L12 VIr3(100) on tetragonal BaSrTi2O6(110) [perovskite (100)]
functional: ML-r2SCAN+rVV10
interface dipole: 0.8 eV

Ga2Se4O11 [P-4c2, #116]
functional: ML-DFT-r2SCAN
F_vib(600 K): -46 meV per atom